Surrogate-model predictions

compound & theory & remark & W_sep [J/m^2] \\
\hline
Na(110) on BeAl2O4(100) (olivine structure) & ML-estimated r2SCAN+rVV10 & this method failed a lab check: a work of adhesion's change between two substrates & 1.24 \\